Ba33Te8As14Se4 in P21; ML-r2SCAN+rVV10; electron density of states mass 0.76 m_e
Li2AgUBr8 in P-1; ML-r2SCAN+U+rVV10; electron density of states mass 8.7 m_e